crystal	space group	system	functional	remark	result
non-crystalline Si$_{22.7}$Y$_{9.9}$La$_{2.8}$O$_{64.5}$	-	-	ML-r²SCAN	a learned potential made the glass	ΔE$_f$ -3.23 eV per atom
MnCoP	P-62m	neutral missing Co atom (VCo), Co-rich	ML-r²SCAN	-	defect formation energy 1.03 eV
β-In0.25Ga1.75O3/β-Al1.25In0.5Ga0.25O3 on β-Ga2O3(001)	-	-	an ML model of a dielectric-dependent hybrid with spin–orbit coupling	this method failed a lab check	valence band offset E$_v$(first layer) − E$_v$(second layer) 0.13 eV
GaAl3N4	Pm	Cr on Ga's site	an ML model of the study of a defect (r2SCAN, against HSE06's band edges)	further charges may be stable	E$_{form}$ (mid-gap Fermi level, growth conditions favoring the defect) 1.43 eV
FeZnO2	C2/m	F on O's site	ML-r2SCAN with HSE06 band edges	further charges may be stable	ε(0/+1) − E$_v$ 1.70 eV
Fe$_6$AlSi$_5$	Immm	-	ML-GGA-PBEsol	-	formation energy -0.60 eV per atom
Bi25GaO39	P1	(010) surface, from the bulk band edges	ML-HSE06	-	ionization potential 5.76 eV
KNbO3/Sr0.5Pb0.5TiO3 on SrZr0.5Hf0.5O3(001)	-	-	an ML model of a dielectric-dependent hybrid with spin–orbit coupling	this method failed a lab check	valence band offset E$_v$(first layer) − E$_v$(second layer) -0.47 eV
InRe$_4$C$_{14}$O$_{14}$Cl$_3$	P-1	-	ML-r2SCAN+rVV10	-	estimated bandgap 2.61 eV
AuZn$_{16}$Sn$_8$Si$_8$P$_{31}$	P1	-	ML-r²SCAN	-	estimated bandgap 0.58 eV
K$_3$Ba$_2$NbN$_4$	C2/c	(130) face, from the bulk band edges	ML-HSE06	-	ionization potential 2.07 eV
YRh$_3$	Cmcm	(130) face	ML-r²SCAN	-	surface energy σ 1.91 J/m^2
amorphous As26Ga8Se44Te22	-	-	ML-r2SCAN+rVV10	a learned potential made the glass	energy of formation -0.09 eV per atom
Mg$_4$C$_2$ZnSe	P-6m2	-	ML-r²SCAN	-	shear modulus 45.8 GPa
NiMoO4	P2/c	(010) surface	an ML model of the study of adsorption in HSE06+D4 (starting from r2SCAN's structures)	-	energy of adsorption of H$_2$O from the D4-corrected HSE06 hybrid functional -0.86 eV
CaBe3O4	Ama2	(010) surface	ML-r2SCAN+rVV10	-	ionization potential 5.58 eV